Calculated results with some random noise added

Within approximate r2SCAN, vacancy-assisted La on Y sites (with V_Y) carrying total charge -3 in YOF (R-3m) (rhombohedral) is found to have a long-range migration barrier (within the (0 0 1) plane) of 3.54 eV. Within approximate r2SCAN, vacancy-mediated copper diffusion in Ni (Fm-3m) (fcc, on Ni's site, paired with a vacancy of Ni) is found to have a hopping barrier for long-range diffusion (in all three dimensions) of 0.92 eV. C migration by the interstitial mechanism in ZnTe (F-43m) (zinc-blende, charge -2) was studied in approximate HSE06, where its kinetic barrier to long-range diffusion (in all three dimensions) equals 0.79 eV. Within approximate r2SCAN, Ni-site Ga with an adjacent Ni vacancy in NiSi2 (fluorite-type) (remark: In r2SCAN the search met a form with two or more host atoms on other elements' sites, 3.3 eV under the path's top; The r2SCAN search in 96 sites also met a path whose top is at only about 3.0 eV) is found to have an energy barrier for diffusion (excluding formation) (in all three dimensions) of 3.91 eV. Al substituting Co and migrating via a Co vacancy in fluorite-type CoSi2 was studied in approximate r2SCAN, where its migration barrier (in all three dimensions) equals 3.25 eV. The Pd interstitial with charge 0 in Al2O3 (corundum) was studied in approximate HSE06, where its rate-limiting migration barrier (within the (0 0 1) plane) equals 1.89 eV. Within approximate HSE06, As migration by the interstitial mechanism in SiC (P63mc) (4H, charge +3) is found to have a kinetic barrier to long-range diffusion (within the (0 0 1) plane) of 2.25 eV. Within approximate r2SCAN, Ti(i)(+4) in SnO2 (rutile) (remark: The lowest form's or the saddle's largest moves, in the smaller cell and then in HSE06, add up to over 0.8 Å, so HSE06's value is less sure) is found to have an activation energy for migration (along [0 0 1]) of 0.43 eV. Within approximate r2SCAN, vacancy-mediated Sb diffusion in AlAs (F-43m) (zinc-blende, on As's site, paired with a vacancy of As, charge -1) is found to have a kinetic barrier to long-range diffusion (in all three dimensions) of 3.13 eV. Within approximate HSE06, Au atom at an interstitial site in the +1 charge state in SiGe (ordered zinc-blende) is found to have an energy barrier for diffusion (excluding formation) (in all three dimensions) of 0.65 eV. Interstitial O diffusion in Ir (Fm-3m) (fcc) was studied in approximate r2SCAN, where its diffusion barrier (in all three dimensions) equals 2.47 eV. The +3 state of La atom at an interstitial site in BeO (P63mc) (wurtzite) was studied in approximate r2SCAN, where its migration barrier (in all three dimensions) equals 3.27 eV. The +3 state of interstitially diffusing Sb in CaF2 (Fm-3m) (fluorite-type) was studied in approximate r2SCAN (remark: 4 of the search's elastic bands or relaxations gave no result, which could hide a lower path; r2SCAN's barrier changed by -0.60 eV from the smaller supercell to the larger, so it may not be converged in the cell's size), where its long-range migration barrier (in all three dimensions) equals 2.52 eV. Si on Ti moving with a neighbouring V_Ti carrying total charge -4 in TiO2 (I41/amd) (anatase) was studied in approximate r2SCAN, where its migration barrier (along [1 0 0]) equals 2.1 eV. Pt migration by the interstitial mechanism in Y2O3 (Ia-3) (bixbyite, charge +2) was studied in approximate r2SCAN, where its migration barrier (in all three dimensions) equals 1.4 eV. The +3 state of interstitial Ta in ZnO (wurtzite) was studied in approximate r2SCAN (remark: In r2SCAN a form with the displaced host atom further from the guest, or the host further rearranged, lies up to 0.6 eV below the lowest compact form; In r2SCAN, at the highest saddle, a mostly filled level lies 0.18 eV above the host's conduction edge, so with that method's gap the defect may not hold this charge there), where its migration barrier (within the (0 0 1) plane) equals 1.3 eV. Vanadium migration by the vacancy mechanism in TiSi2 (Fddd) (C54, on Ti's site, paired with a vacancy of Ti) was studied in approximate r2SCAN, where its migration energy (E_m) parallel to [0 1 1] equals 4.03 eV.